Surrogate-model predictions

Crystal & Functional & Remark & Ideal work of separation [J/m2] \\
\hline
cubic Mo$_{3}$Ga(100) deposited on trigonal Ta$_{2}$C(0001) & ML-r2SCAN+rVV10 & - & 5.07 \\
fcc Co(110) deposited on bcc V(110) & ML-r2SCAN+rVV10 & - & 5.6 \\
cubic RbCaF$_{3}$(100) deposited on cubic ScPdSb(110) & ML-r2SCAN+rVV10 & - & 0.9 \\
tetragonal WB(001) deposited on cubic YPd$_{3}$(110) & ML-r2SCAN+rVV10 & - & 3.43 \\
Ti-terminated Ti$_{5}$Si$_{3}$(0001)/TiN(001) interface & ML-r2SCAN+rVV10 & this method has passed no lab check, and failed one on pairs that react & 2.24 \\
W-terminated WC(0001)/Al$_{3}$Sc(111) interface & ML-r2SCAN+rVV10 & this method has passed no lab check, and failed one on pairs that react & 4.02 \\
cubic HfRu(100) deposited on fcc Rh(110) & ML-r2SCAN+rVV10 & - & 5.83 \\
P63mc MoN(11-20) on C2/m Pt3Si(11-1) & ML-r2SCAN+rVV10 & - & 3.74 \\